Rough figures, taken from calculations and perturbed at random

4H-silicon carbide, defect pair of Sc on the Si site and a C interstitial by approximate HSE06 -> (+/0) thermodynamic transition level above the valence band edge 1.48 eV
o-hafnium dioxide (Pca2_1), defect pair of La on the Hf site and La on the Hf site by approximate HSE06 (remark: the host may rearrange around La_Hf–La_Hf(+1)) -> (+/0) thermodynamic transition level above the valence band edge 0.65 eV